compound; theory; electron barrier [eV]
Ni(111) coating on 4H-structured SiC(11−20); ML-r2SCAN+rVV10 with HSE06 band edges; 1.60
Rh(111) coating on CuAlO2(01−12); ML-r2SCAN+rVV10 with HSE06 band edges; 1.99
Sc(0001) on Hf-ended SrHfO3(010) (orthorhombic perovskite structure); ML-r2SCAN+rVV10 with HSE06 band edges; 1.13
Zr(0001) on ZrO2(−111) (baddeleyite structure); ML-r2SCAN+rVV10 with HSE06 band edges; 1.02
Ir(111) coating on GaN(10−10); ML-r2SCAN+rVV10 with HSE06 band edges; 1.67
Ga(010) coating on NaTaO3(010); ML-r2SCAN+rVV10 with HSE06 band edges; 0.34
Sn(100) coating on KCl(001); ML-r2SCAN+rVV10 with HSE06 band edges; 3.16
Fe(110) on NaTaO3(001) (orthorhombic perovskite structure); ML-r2SCAN+rVV10 with HSE06 band edges; 0.15
NiAl(110) coating on CdF2(111); ML-r2SCAN+rVV10 with HSE06 band edges; 0.18
NiAl(110) on MgTiO3(0001) (ilmenite structure); ML-r2SCAN+rVV10 with HSE06 band edges; 1.34
In(101) coating on corundum-structured Al2O3(0001); ML-r2SCAN+rVV10 with HSE06 band edges; 4.85
K(110) coating on La-terminated La2SiO5(010); ML-r2SCAN+rVV10 with HSE06 band edges; 1.26
Al(111) coating on Hf-terminated SrHfO3(010); ML-r2SCAN+rVV10 with HSE06 band edges; 1.73
RuAl(110) coating on α-cristobalite-structured SiO2(101); ML-r2SCAN+rVV10 with HSE06 band edges; 3.71
Al3Sc(111) coating on SrO(110); ML-r2SCAN+rVV10 with HSE06 band edges; 0.86
Ir(001) coating on Si2N2O(110); ML-r2SCAN+rVV10 with HSE06 band edges; 4.44
Ta(110) coating on SnO2-terminated BaSnO3(001); ML-r2SCAN+rVV10 with HSE06 band edges; -0.65
Cd(0001) coating on baddeleyite-structured HfO2(111); ML-r2SCAN+rVV10 with HSE06 band edges; 1.39
TiN(001) coating on Sr2TiO4(001); ML-r2SCAN+rVV10 with HSE06 band edges; -0.11
Cr(110) coating on Sr-terminated SrZrO3(101); ML-r2SCAN+rVV10 with HSE06 band edges; 1.24
Ni(111) coating on Sc2Si2O7(111); ML-r2SCAN+rVV10 with HSE06 band edges; 2.29
Sn(100) coating on Li2O(110); ML-r2SCAN+rVV10 with HSE06 band edges; 3.58
Re(0001) coating on SrO(001); ML-r2SCAN+rVV10 with HSE06 band edges; 2.03
Cu(001) on SnO2(101) (rutile structure); ML-r2SCAN+rVV10 with HSE06 band edges; -0.05
TiAl(101) coating on SrO(110); ML-r2SCAN+rVV10 with HSE06 band edges; 0.72
Zn(0001) coating on ZnTiO3(0001); ML-r2SCAN+rVV10 with HSE06 band edges; 1.72
Na(110) coating on Y2SiO5(001); ML-r2SCAN+rVV10 with HSE06 band edges; 1.93
Ru(0001) coating on rutile-structured TiO2(100); ML-r2SCAN+rVV10 with HSE06 band edges; 0.50
Sn(100) coating on CeO2(110); ML-r2SCAN+rVV10 with HSE06 band edges; 0.84
Ti(0001) on BeO(10−10) (wurtzite structure); ML-r2SCAN+rVV10 with HSE06 band edges; 4.59
NiAl(110) coating on Al2SiO5(101); ML-r2SCAN+rVV10 with HSE06 band edges; 2.74
K(110) coating on Ca-terminated CaSnO3(010); ML-r2SCAN+rVV10 with HSE06 band edges; 0.13